At the ML-DFT (r2SCAN) level, an amorphous SiO2/HfO2 gate stack with 3.6×10¹⁴ cations/cm² in its 50% Ce–50% P oxide dipole layer (remark: a learned potential made the glass; this method failed a lab check; the HfO2 is largely crystalline) shows a Vth change of -0.584 V. According to ML-DFT (r2SCAN), an amorphous SiO2/HfO2 gate stack with 3.6×10¹⁴ cations/cm² in its 50% Al–50% In oxide dipole layer (remark: a learned potential made the glass; this method failed a lab check; the HfO2 is largely crystalline) has a Vth change of -0.015 V. According to ML-DFT (r2SCAN), the a-SiO2/a-HfO2 heterostructure with a ternary oxide interlayer of 50 cation% Dy and 50 cation% Hg (remark: a learned potential made the glass; this method failed a lab check; the HfO2 is largely crystalline) has a Vth change of -0.663 V. At the ML-DFT (r2SCAN) level, the a-SiO2/a-HfO2 heterostructure with a ternary oxide interlayer of 75 cation% W and 25 cation% Te (remark: a learned potential made the glass; this method failed a lab check; the HfO2 is largely crystalline) shows a Vth change of -0.541 V. According to ML-DFT (r2SCAN), the a-SiO2/a-HfO2 heterostructure with a ternary oxide interlayer of 50 cation% Sm and 50 cation% Ge (remark: a learned potential made the glass; this method failed a lab check; the HfO2 is largely crystalline) has a Vth change of -0.264 V. At the ML-DFT (r2SCAN) level, amorphous SiO2/HfO2 with an oxide layer of 50% Cs and 50% W (remark: a learned potential made the glass; this method failed a lab check; the HfO2 is largely crystalline) shows a Vth change of -1.230 V. According to ML-DFT (r2SCAN), the a-SiO2/a-HfO2 heterostructure with a ternary oxide interlayer of 75 cation% Sr and 25 cation% Ge (remark: a learned potential made the glass; this method failed a lab check; the HfO2 is largely crystalline) has a Vth change of -0.923 V. According to ML-DFT (r2SCAN), the a-SiO2/a-HfO2 heterostructure with a ternary oxide interlayer of 75 cation% Sr and 25 cation% Ho (remark: a learned potential made the glass; this method failed a lab check; the HfO2 is largely crystalline) has a Vth change of -0.992 V. At the ML-DFT (r2SCAN) level, the a-SiO2/a-HfO2 heterostructure with a ternary oxide interlayer of 75 cation% Ag and 25 cation% O (remark: a learned potential made the glass; this method failed a lab check; the HfO2 is largely crystalline) shows a Vth change of -0.758 V. According to ML-DFT (r2SCAN), amorphous SiO2/HfO2 with an oxide layer of 75% Na and 25% Sr (remark: a learned potential made the glass; this method failed a lab check; the HfO2 is largely crystalline) has a Vth change of -1.528 V. At the ML-DFT (r2SCAN) level, the a-SiO2/a-HfO2 heterostructure with a ternary oxide interlayer of 75 cation% La and 25 cation% Ce (remark: a learned potential made the glass; this method failed a lab check; the HfO2 is largely crystalline) shows a Vth change of -0.578 V. According to ML-DFT (r2SCAN), a stack with Sn oxide between amorphous SiO2 and amorphous HfO2 at a coverage of 3.6×10¹⁴ cations/cm² (remark: a learned potential made the glass; this method failed a lab check; the HfO2 is largely crystalline) has a Vth change of -0.016 V. At the ML-DFT (r2SCAN) level, amorphous SiO2/HfO2 with an oxide layer of 75% Ti and 25% Ho (remark: a learned potential made the glass; this method failed a lab check; the HfO2 is largely crystalline) shows a Vth change of -0.111 V. At the ML-DFT (r2SCAN) level, the a-SiO2/a-HfO2 heterostructure with a ternary oxide interlayer of 50 cation% Te and 50 cation% Pm (remark: a learned potential made the glass; this method failed a lab check; the HfO2 is largely crystalline) shows a Vth change of -0.569 V. According to ML-DFT (r2SCAN), a stack with Cs oxide between amorphous SiO2 and amorphous HfO2 at a coverage of 3.6×10¹⁴ cations/cm² (remark: a learned potential made the glass; this method failed a lab check; the HfO2 is largely crystalline) has a Vth change of -2.185 V. At the ML-DFT (r2SCAN) level, amorphous SiO2/HfO2 with an oxide layer of 50% Ta and 50% V (remark: a learned potential made the glass; this method failed a lab check; the HfO2 is largely crystalline) shows a Vth change of -0.288 V. At the ML-DFT (r2SCAN) level, amorphous SiO2/HfO2 with a dipole layer of Pa oxide (remark: a learned potential made the glass; this method failed a lab check; the HfO2 is largely crystalline) shows a Vth change of -0.213 V. At the ML-DFT (r2SCAN) level, the a-SiO2/a-HfO2 heterostructure with a ternary oxide interlayer of 75 cation% Cs and 25 cation% Sn (remark: a learned potential made the glass; this method failed a lab check; the HfO2 is largely crystalline) shows a Vth change of -1.749 V. At the ML-DFT (r2SCAN) level, an amorphous SiO2/HfO2 gate stack with 10.9×10¹⁴ cations/cm² in its 50% Gd–50% Ce oxide dipole layer (remark: a learned potential made the glass; this method failed a lab check; the HfO2 is largely crystalline) shows a Vth change of -0.473 V. According to ML-DFT (r2SCAN), the a-SiO2/a-HfO2 heterostructure with a ternary oxide interlayer of 75 cation% Pr and 25 cation% Dy (remark: a learned potential made the glass; this method failed a lab check; the HfO2 is largely crystalline) has a Vth change of -0.564 V. According to ML-DFT (r2SCAN), the a-SiO2/a-HfO2 heterostructure with a ternary oxide interlayer of 75 cation% Nd and 25 cation% Ti (remark: a learned potential made the glass; this method failed a lab check; the HfO2 is largely crystalline) has a Vth change of -0.431 V. According to ML-DFT (r2SCAN), amorphous SiO2/HfO2 with an oxide layer of 75% Yb and 25% Mo (remark: a learned potential made the glass; this method failed a lab check; the HfO2 is largely crystalline) has a Vth change of -0.145 V. According to ML-DFT (r2SCAN), the a-SiO2/a-HfO2 heterostructure with a ternary oxide interlayer of 50 cation% W and 50 cation% Ta (remark: a learned potential made the glass; this method failed a lab check; the HfO2 is largely crystalline) has a Vth change of -0.224 V. At the ML-DFT (r2SCAN) level, the a-SiO2/a-HfO2 heterostructure with a ternary oxide interlayer of 50 cation% Eu and 50 cation% Ho (remark: a learned potential made the glass; this method failed a lab check; the HfO2 is largely crystalline) shows a Vth change of -0.395 V.